Estimates from a network trained on simulations for known or invented materials (not calculations)

ML-LDA run on Nd₄Mg₃Pt₂ [P2/m] finished: bulk modulus B_0 = 58 GPa
ML-r2SCAN run on ordered Ba₀.₅Sr₀.₅La₅Se₆ [C2/m] finished: bulk modulus B_0 = 65 GPa
ML-r²SCAN+rVV10 run on MgGeI₄ [C2/m] finished: bulk modulus B_0 = 17 GPa
ML-r²SCAN+U run on Sr₇Cu₁₆TiO₃₂ [P1] finished: bulk modulus B_0 = 103 GPa
ML-r2SCAN run on Rb₂Zr₂₁O₆I₁₈ [P6̄2m] finished: bulk modulus B_0 = 29 GPa
ML-r²SCAN+rVV10 run on Pd₃Tl₃Bi₄ [I4̄3d] finished: bulk modulus B_0 = 69 GPa
ML-r²SCAN+rVV10 run on Zr2CTe [P63/mmc] finished: bulk modulus B_0 = 148 GPa
ML-r²SCAN+rVV10 run on ZnIn2Se4 [Fd-3m] finished: bulk modulus B_0 = 66 GPa